Estimates from a network trained on simulations for real and hypothetical materials

Compound & Space group & Functional & Predicted band gap [eV] \\
\hline
Ti$_2$RuO$_6$ & P4$_2$/mnm & ML-HSE06 & 1.81 \\